Machine-learning estimates, not calculations

Crystal	Theory	Remark	Ideal work of separation [J/m2]
Fm-3m Th(111) on P63/mmc K3Bi(0001)	ML-estimated r2SCAN+rVV10	this method failed a lab check: work of separation	0.69
tetragonal MnF2(101) covered by fcc Co(100)	ML-estimated r2SCAN+rVV10	this method failed a lab check: work of separation	0.94
P-6m2 NbN(10-12) on P63/mmc PtSn(10-10)	ML-estimated r2SCAN+rVV10	-	2.91
fcc Cu(111) covered by hexagonal Hf5Ge3(10-11)	ML-estimated r2SCAN+rVV10	-	2.98